Neural-network predictions (not calculations)

ML-r2SCAN+rVV10 run on Ca(110)/InAs(110) finished: potential step due to the interface dipole = -1.46 eV
ML-r2SCAN+rVV10 run on IrSi(011)/Y2O3(110) finished: potential step due to the interface dipole = 2.87 eV
ML-r2SCAN+rVV10 run on AlN(0001)A/CuAlSe2(110) finished: potential step due to the interface dipole = -0.81 eV
ML-r2SCAN+rVV10 run on P-3m1 Ta2C(10-10) on Fm-3m KF(100) finished: potential step due to the interface dipole = 3.71 eV
ML-r2SCAN+rVV10 run on NiTe2(0001)/AlInAs2(100) [zincblende (110)] finished: potential step due to the interface dipole = -0.01 eV
ML-r2SCAN+rVV10 run on Ca3SnO(110)/Sr3Ti2O7(001) finished: potential step due to the interface dipole = 0.69 eV
ML-r2SCAN+rVV10 run on Cu2ZnSiTe4(001)/PbClF(001) finished: potential step due to the interface dipole = 0.18 eV
ML-r2SCAN+rVV10 run on WN(10-10)/RbLuSe2(10-14) finished: potential step due to the interface dipole = 1.08 eV